Estimates, from a fitted model

# ML-estimated polycrystalline bulk modulus of HfSe₁.₉₈S₀.₀₂: 29.5 gigapascals
# ML-estimated polycrystalline bulk modulus of GeGa₆: 56 gigapascals
# ML-estimated polycrystalline bulk modulus of Y2SO6: 124 gigapascals
# ML-estimated polycrystalline bulk modulus of Er₄Mg₃Si₄Mo₃O₂₆: 94 gigapascals
# ML-estimated polycrystalline bulk modulus of BaCu(CO₃)₂: 54 gigapascals
# ML-estimated polycrystalline bulk modulus of Fe₅Pd₃: 152 gigapascals
# ML-estimated polycrystalline bulk modulus of Ca₀.₂₅Mg₀.₇₅B₂H₈: 21.8 gigapascals